These calculated values have been blurred a little, so none is exact

| compound | space group | system | method | remark | result |
|---|---|---|---|---|---|
| 2H-AlN | - | (Ga_Al + Hᵢ) complex | approximate HSE | - | binding energy (positive if they attract) (Fermi level at the valence band's top) 0.02 eV |
| diamond cubic Si | Fd-3m | Ge on Si's site next to interstitial Cu | approximate HSE | - | binding energy (positive if they attract) (Fermi level at the conduction band's bottom) -0.04 eV |
| wurtzite GaN | P6₃mc | (Mn_Ga + Fᵢ) complex | approximate HSE | Mn_Ga–F_i can rearrange into a lower defect; F_i can rearrange into a lower defect | binding energy (positive if they attract) (Mn_Ga(-1) + F_i(-1) → Mn_Ga–F_i(-2)) -0.25 eV |
| monoclinic HfO₂ | - | (Sc_Hf + Si_Hf) complex | approximate HSE | - | binding energy (positive if they attract) (Sc_Hf(-1) + Si_Hf(-1) → Sc_Hf–Si_Hf(-2)) -0.13 eV |
| 4H-SiC | - | (B_C + Oᵢ) complex | approximate HSE | - | binding energy (positive if they attract) (B_C(-1) + O_i(0) → B_C–O_i(-1)) 0.29 eV |
| α-Al₂O₃ | R3̄c | (Si_Al + v_O) complex | approximate HSE | Si_Al–v_O(-3) can rearrange into a lower defect; Si_Al–v_O can rearrange into a lower defect; some electrons of Si_Al(-3) may be the host's own | binding energy (positive if they attract) (Si_Al(-3) + v_O(0) → Si_Al–v_O(-3)) 3.24 eV |
| monoclinic ZrO₂ | P2₁/c | (N_O + Si_Zr) complex | approximate HSE | - | binding energy (positive if they attract) (Fermi level at mid-gap) 0.33 eV |